Every entry in this file is a machine-learned estimate of what the listed functional would return, not a calculated or measured result. Some random noise has been added.

For the complex binding energy (positive means attraction) for neutral pair from neutral constituents of the Br(Ge)-Pd(Ge) complex in zinc-blende Si0.5Ge0.5 (an ordered alloy), ML-predicted HSE06 yields about 1.3 eV.
For a titanium–vacancy defect pair (TiSi–VSi) in Si2N2O (Cmc21), the binding energy (positive if they attract) (between neutral defects) expected from ML-predicted HSE06 is 2.7 eV.
Density functional theory with ML-predicted HSE06 puts the binding energy of the complex (positive if bound) for neutral pair from neutral constituents for a vacancy of Si next to Pd on Ge's site in zinc-blende SiGe (F-43m, an ordered alloy) at 1.9 eV.
The ML-predicted HSE06 value of the incremental binding energy (separate cluster and interstitial minus the combined complex, all neutral) for one zirconium atom in an interstitial position held at a vacancy whose nearest neighbours include one Bi in α-Ge is 2.60 eV.
The ML-predicted r2SCAN prediction for the interfacial segregation energy (energy at the preferred interface site, taking the semiconductor interior as zero) of a single aluminum atom replacing Si where Ca meets Si(100) (remark: an idealized interface) is about -1.29 eV.
